Estimated by a model fitted to DFT

At the ML-estimated r2SCAN+rVV10 level, an orthorhombic ThSe2 (101)/cubic Cu2O (110) junction shows a work of separation of 0.87 J/m².
According to ML-estimated r2SCAN+rVV10, an orthorhombic Mo2C (010)/cubic Ag (110) junction has a work of separation of 2.57 J/m².
At the ML-estimated r2SCAN+rVV10 level, a tetragonal Cr5B3 (112)/tetragonal Pa (101) junction shows a work of separation of 4.78 J/m².
At the ML-estimated r2SCAN+rVV10 level, an orthorhombic PdSi (011)/hexagonal Ru2B3 (10-12) junction shows a work of separation of 3.25 J/m².
At the ML-estimated r2SCAN+rVV10 level, a cubic NdZn (100)/cubic FeNi3 (111) junction shows a work of separation of 3.23 J/m².
At the ML-estimated r2SCAN+rVV10 level, a tetragonal In (101)/tetragonal ZnGeAs2 (100) junction (remark: this method failed a lab check: work of separation) shows a work of separation of 1.18 J/m².
At the ML-estimated r2SCAN+rVV10 level, the interface between Cd (0001) and Ta-terminated TaN (0001) (ε-TaN structure) (remark: this method has passed no lab check, and failed one on pairs that react) shows a work of separation of 3.39 J/m².
According to ML-estimated r2SCAN+rVV10, a rhombohedral NiS (02-21)/cubic Pt (111) junction has a work of separation of 2.46 J/m².
At the ML-estimated r2SCAN+rVV10 level, I4/mmm HfH2(101) on R-3m Ba3As2O8(0001) (remark: this method failed a lab check: work of separation) shows a work of separation of 0.32 J/m².
According to ML-estimated r2SCAN+rVV10, a tetragonal V3S (110)/cubic Ca (110) junction has a work of separation of 1.71 J/m².
At the ML-estimated r2SCAN+rVV10 level, P63/mmc Zr(0001) on P-3m1 ZrTe2(0001) shows a work of separation of 1.85 J/m².
According to ML-estimated r2SCAN+rVV10, P63/mmc MoSe2(0001) on Pnma TlAgTe(001) has a work of separation of 0.27 J/m².
At the ML-estimated r2SCAN+rVV10 level, a cubic CsAu (100)/orthorhombic NiFe2O4 (100) [spinel (110)] junction shows a work of separation of 1.06 J/m².
At the ML-estimated r2SCAN+rVV10 level, a cubic Co (110)/orthorhombic PdF4 (010) junction (remark: this method failed a lab check: work of separation) shows a work of separation of 3.81 J/m².
According to ML-estimated r2SCAN+rVV10, the interface between Mg (0001) and TaB (111) (CrB structure) (remark: this method has passed no lab check, and failed one on pairs that react) has a work of separation of 2.54 J/m².
According to ML-estimated r2SCAN+rVV10, Im-3m Mo(110) on F-43m BN(100) (remark: this method failed a lab check: work of separation) has a work of separation of 3.86 J/m².
According to ML-estimated r2SCAN+rVV10, a rhombohedral CdCl2 (0001)/trigonal CaI2 (0001) junction has a work of separation of 0.16 J/m².
According to ML-estimated r2SCAN+rVV10, a cubic LaPt2 (111)/rhombohedral AlF3 (0001) junction (remark: this method failed a lab check: work of separation) has a work of separation of 2.13 J/m².
According to ML-estimated r2SCAN+rVV10, a rhombohedral CuCrO2 (1-102)/tetragonal TlSe (211) junction has a work of separation of 0.77 J/m².
According to ML-estimated r2SCAN+rVV10, the interface between Sr (111) and Si-terminated La2SiO5 (010) (X1 oxyorthosilicate structure) (remark: this method failed a lab check: a work of adhesion's change between two substrates) has a work of separation of 0.79 J/m².
At the ML-estimated r2SCAN+rVV10 level, an orthorhombic Ga (100)/hexagonal TaS2 (0001) junction shows a work of separation of 0.85 J/m².
At the ML-estimated r2SCAN+rVV10 level, a cubic MgTe2 (110)/cubic BaSnO3 (110) junction shows a work of separation of 1.07 J/m².
At the ML-estimated r2SCAN+rVV10 level, a trigonal CaMg2Bi2 (0001)/trigonal CaZn2As2 (0001) junction shows a work of separation of 0.92 J/m².
At the ML-estimated r2SCAN+rVV10 level, a trigonal NiTe2 (0001)/cubic PtSn2 (111) junction shows a work of separation of 0.7 J/m².
According to ML-estimated r2SCAN+rVV10, the interface between Y (0001) and Pd2Si (0001) (Fe2P structure) (remark: this method has passed no lab check, and failed one on pairs that react) has a work of separation of 3.52 J/m².
At the ML-estimated r2SCAN+rVV10 level, Fm-3m ScN(100) on P4/nmm LaOF(001) shows a work of separation of 0.91 J/m².
According to ML-estimated r2SCAN+rVV10, a hexagonal ThNi2 (10-11)/hexagonal LiO (0001) junction (remark: this method failed a lab check: work of separation) has a work of separation of 5.33 J/m².
At the ML-estimated r2SCAN+rVV10 level, a cubic Mg2Ge (111)/orthorhombic GeSe (001) junction shows a work of separation of 0.51 J/m².
At the ML-estimated r2SCAN+rVV10 level, Fm-3m Pt(111) on I4/mmm TiGa3(001) shows a work of separation of 4.45 J/m².
At the ML-estimated r2SCAN+rVV10 level, an orthorhombic CoB (210)/tetragonal AlGaAs2 (100) [zincblende (110)] junction (remark: this method failed a lab check: work of separation) shows a work of separation of 1.91 J/m².
At the ML-estimated r2SCAN+rVV10 level, F-43m InAs(110) on R-3c InF3(10-14) shows a work of separation of 0.99 J/m².
At the ML-estimated r2SCAN+rVV10 level, an orthorhombic CoB (210)/cubic Mo (110) junction shows a work of separation of 5.22 J/m².